Estimated by a model fitted to DFT

According to ML-estimated HSE06, the Y–Se complex (Y_Ga–Se_As) in zinc-blende GaAs has a binding energy (positive if they attract) (Se_As(+1) + Y_Ga(0) → Se_As–Y_Ga(+1)) of 0.21 eV.
At the ML-HSE06 level, the Fe–Y complex (Fe_i–Y_Al) in wurtzite AlN (#186) shows a binding energy (positive if they attract) (between neutral defects) of 0.39 eV.
At the ML-estimated HSE06 level, diffusion of O-site Si via O vacancies in rutile SnO2 (charge state 0) shows a migration barrier of 2.67 eV.
At the surrogate HSE06 level, the F–Cl complex (F_C–Cl_C) in 4H-SiC (#186) shows a binding energy (positive if they attract) (Cl_C(+2) + F_C(+1) → Cl_C–F_C(+3)) of 0.51 eV.
According to ML-predicted r²SCAN, Mn migration by the interstitial mechanism in Al2O3 (C2/m) (θ-phase, charge +3) has a migration barrier of 1 eV.
According to estimated r²SCAN, C_i migration in zinc-blende CdTe (charge state 0) has a migration barrier of 0.7 eV.
According to surrogate HSE06, vanadium at an interstitial site adjacent to Se at a substitutional site in Si-I (remark: shallow levels aren't counted) has a transition level above valence band (+1/0) of 0.97 eV.
According to ML-predicted HSE06, the Mg–As complex (Mg_B–As_B) in BN (#216) (remark: shallow levels aren't counted) has a transition level above valence band (+1/-1) of 4.31 eV.
According to ML-predicted HSE06, the Be–Fe complex (Be_i–Fe_Ga) in β-Ga2O3 (#12) has a binding energy (positive if they attract) (Fe_Ga(0) + Be_i(+2) → Fe_Ga–Be_i(+2)) of 0.01 eV.
According to ML-predicted HSE06, C on La's site next to Sr on La's site in rhombohedral LaAlO3 (R-3c) has a binding energy (positive if they attract) (C_La(-5) + Sr_La(-1) → C_La–Sr_La(-6)) of -0.44 eV.
At the surrogate HSE06 level, Re on Ti's site next to Ta on Ti's site in anatase TiO2 (I41/amd) (remark: shallow levels aren't counted) shows a transition level above valence band (+2/+1) of 3.47 eV.
According to ML-estimated r²SCAN, H_i migration in tetragonal SnO (charge state -1) has a migration barrier of 0.48 eV.